Estimates, from a fitted model

For each compound: ML-estimated energy gap [electron-volts]; ML-estimated modulus of rigidity [GPa]
GeBTe3 | 0.98 16.1
NaGeAuS3 | 2.46 10.6
CuRb₅Se₂₇Ti₆ | 1.04 11.4
Nb₂Sc₀.₇Fe₀.₃O₅ | 0.50 75
Bi₂CuRbSe₄ | 0.56 17.7
Na2KPO4 (I-42m) | 6.08 24.4
K3NaSn3S8 | 2.70 11.1
I₆PbRb₂ | 1.70 5.2
CdNa₆Te₄ | 2.42 10.3
K6Ta2.19Yb1.81S22 | 1.76 11.8
monoclinic FeLa₂S₆Ti (No. 14) | 0.18 33.9
Cr₄O₈Si | 3.33 100
Cd3P2Se8 | 2.19 14.5
CoSbSi | 0.55 85
BaGa2Te4 | 1.41 14.9
K₂LiS₄V | 2.19 8.6